Estimated by a model fitted to DFT

| Crystal | Functional | Remark | Interfacial work of separation [J/m^2] |
|---|---|---|---|
| RuB₂ (100) (Pmmn)/YIr₂ (111) (Fd-3m) stack | surrogate r2SCAN+rVV10 | - | 4.01 |
| Fm-3m Ag(110) on C2/m NbAs2(20-1) | surrogate r2SCAN+rVV10 | - | 1.82 |
| P63/mmc Pm(0001) on Fd-3m C(111) | surrogate r2SCAN+rVV10 | this method failed a lab check: work of separation | 3.77 |
| LaH₂ (111) (Fm-3m)/MoGe₂ (001) (Pnma) stack | surrogate r2SCAN+rVV10 | - | 2.3 |
| CuAl₂ (101) (I4/mcm)/Ba₃Nb₂O₈ (01-12) (R-3m) stack | surrogate r2SCAN+rVV10 | this method failed a lab check: work of separation | 0.91 |
| Sr (0001) (P6₃/mmc)/Cu (110) (Fm-3m) stack | surrogate r2SCAN+rVV10 | - | 2.24 |
| CaZn₂As₂ (0001) (P-3m1)/ZrO₂ (100) (P4₂/nmc) stack | surrogate r2SCAN+rVV10 | - | 1.19 |
| Fm-3m Pb(111) on R-3m RbTbSe2(10-14) | surrogate r2SCAN+rVV10 | this method failed a lab check: work of separation | 0.41 |
| Pd₄Se (110) (P-42₁c)/MnAs (10-10) (P6₃/mmc) stack | surrogate r2SCAN+rVV10 | - | 2.57 |
| Ag₂BaGeS₄ (001) (I-42m)/Ba₂HfS₄ (001) (I4/mmm) stack | surrogate r2SCAN+rVV10 | - | 0.59 |
| cuprite-type Cu₂O (111) covered by CoAl (110) | surrogate r2SCAN+rVV10 | this method failed a lab check: a work of adhesion's change between two substrates | 2.4 |
| LaCuO₃ (01-12) (R-3c)/LiF (100) (Fm-3m) stack | surrogate r2SCAN+rVV10 | this method failed a lab check: work of separation | 0.9 |
| ScAl₃ (100) (Pm-3m)/TiSi₂ (010) (Fddd) stack | surrogate r2SCAN+rVV10 | - | 2.46 |
| VN (100) (Fm-3m)/Nd₂O₂S (0001) (P-3m1) stack | surrogate r2SCAN+rVV10 | this method failed a lab check: work of separation | 1.01 |
| TiSi₂ (001) (Fddd)/Tm₂O₂S (0001) (P-3m1) stack | surrogate r2SCAN+rVV10 | this method failed a lab check: work of separation | 1.45 |
| TaO₂ (100) (P4₂/mnm)/IrO₂ (100) (P4₂/mnm) stack | surrogate r2SCAN+rVV10 | - | 2.79 |
| YGe (001) (Cmcm)/Pb₂ZrTiO₆ (110) (I4mm) [perovskite (100)] stack | surrogate r2SCAN+rVV10 | this method failed a lab check: work of separation | 1.92 |
| Na (110) (Im-3m)/TiN (100) (Fm-3m) stack | surrogate r2SCAN+rVV10 | - | 0.5 |
| HfSe₂ (0001) (P-3m1)/TlInSe₂ (110) (I4/mcm) stack | surrogate r2SCAN+rVV10 | - | 0.24 |
| C (110) (Fd-3m)/AlGaN₂ (010) (Pmc2₁) [wurtzite (10-10)] stack | surrogate r2SCAN+rVV10 | - | 2.38 |
| CuMnAs (100) (P4/nmm)/Sn (110) (I4₁/amd) stack | surrogate r2SCAN+rVV10 | - | 1.56 |
| ZrW₂ (110) (Fd-3m)/PtCoO₂ (0001) (R-3m) stack | surrogate r2SCAN+rVV10 | - | 7.13 |
| CuSe₂ (001) (Pnnm)/Pr₂O₂Se (01-11) (P-3m1) stack | surrogate r2SCAN+rVV10 | this method failed a lab check: work of separation | 0.86 |
| TaS₂ (0001) (P6₃/mmc)/CaNb₂O₆ (100) (Pbcn) stack | surrogate r2SCAN+rVV10 | this method failed a lab check: work of separation | 0.6 |
| BaAg₂ (011) (Imma)/BaCu₂S₂ (001) (Pnma) stack | surrogate r2SCAN+rVV10 | this method failed a lab check: work of separation | 1.51 |
| W (100) (Pm-3n)/InGaP₂ (001) (P-4m2) [zincblende (100)] stack | surrogate r2SCAN+rVV10 | this method failed a lab check: work of separation | 3.41 |
| Fm-3m HoTe(100) on F-43m CdSe(100) | surrogate r2SCAN+rVV10 | this method failed a lab check: work of separation | 1.08 |
| I4/mcm Zr2Si(101) on I-42d CuGaSe2(103) | surrogate r2SCAN+rVV10 | this method failed a lab check: work of separation | 2.5 |
| Cu (110) (Fm-3m)/4H SiC (0001)A stack | surrogate r2SCAN+rVV10 | this method failed a lab check: work of separation | 3.7 |
| Mn₅Ge₃ (10-10) (P6₃/mcm)/W (110) (Pm-3n) stack | surrogate r2SCAN+rVV10 | - | 4.39 |
| LuMg (111) (Pm-3m)/V₃S (110) (I-42m) stack | surrogate r2SCAN+rVV10 | - | 2.53 |
| P-6m2 ZrTe(11-20) on Pnma Ca3SiO(110) | surrogate r2SCAN+rVV10 | this method failed a lab check: work of separation | 1.29 |